Machine-learning estimates, not calculations

According to ML-r²SCAN+rVV10, a Rb2PtS2(001) (Immm)/copper germanium sulfide (010) (Cc) junction has an ideal work of separation (W_sep) of 0.4 J m-2.
According to ML-r²SCAN+rVV10, a PtGeSe(010) (Pca21)/cesium fluoride (100) (Fm-3m) junction has an ideal work of separation (W_sep) of 0.3 J m-2.
According to ML-r²SCAN+rVV10, F-43m InSb(100) on Fm-3m LiH(100) has an ideal work of separation (W_sep) of 0.4 J m-2.
At the ML-r²SCAN+rVV10 level, Im-3m Na(100) on Fm-3m NaH(100) (remark: this method failed a lab check: work of separation) shows an ideal work of separation (W_sep) of 0.2 J m-2.
At the ML-r²SCAN+rVV10 level, P63/mmc MnSb(10-11) on Pm-3m ScAl3(110) shows an ideal work of separation (W_sep) of 2.2 J m-2.
According to ML-r²SCAN+rVV10, a tantalum carbide (100) (Fm-3m)/dinickel boride (211) (I4/mcm) junction has an ideal work of separation (W_sep) of 3.4 J m-2.
At the ML-r²SCAN+rVV10 level, a Cr5B3(112) (I4/mcm)/iron rhodium (100) (Pm-3m) junction shows an ideal work of separation (W_sep) of 5.4 J m-2.
At the ML-r²SCAN+rVV10 level, P63/mmc Ru(10-11) on P6/mmm ZrB2(10-11) shows an ideal work of separation (W_sep) of 4.6 J m-2.
At the ML-r²SCAN+rVV10 level, a ruthenium aluminide (110) (Pm-3m)/zinc rhodium oxide (110) (Fd-3m) junction (remark: this method failed a lab check: work of separation) shows an ideal work of separation (W_sep) of 3.2 J m-2.
According to ML-r²SCAN+rVV10, a cobalt disilicide (111) (Fm-3m)/Nb4O5(201) (P42/nmc) junction has an ideal work of separation (W_sep) of 2 J m-2.
According to ML-r²SCAN+rVV10, a niobium ditelluride (10-1) (C2/m)/Nb3B4(001) (Immm) junction has an ideal work of separation (W_sep) of 1.9 J m-2.
At the ML-r²SCAN+rVV10 level, a CoPt(101) (P4/mmm)/Pd7Se4(010) (P21212) junction shows an ideal work of separation (W_sep) of 2.5 J m-2.
According to ML-r²SCAN+rVV10, a trichromium silicide (100) (Pm-3n)/barium titanate (100) (Amm2) junction (remark: this method failed a lab check: work of separation) has an ideal work of separation (W_sep) of 2.2 J m-2.
According to ML-r²SCAN+rVV10, a Hf2Ge(101) (I4/mcm)/SrAs(10-10) (P-62m) junction (remark: this method failed a lab check: work of separation) has an ideal work of separation (W_sep) of 1.7 J m-2.
At the ML-r²SCAN+rVV10 level, Fdd2 PtF4(010) on P63mc BeO(0001)B shows an ideal work of separation (W_sep) of 1.2 J m-2.
According to ML-r²SCAN+rVV10, a rhenium(10-10) (P63/mmc)/zirconium trisulfide (001) (P21/m) junction (remark: this method failed a lab check: work of separation) has an ideal work of separation (W_sep) of 2.2 J m-2.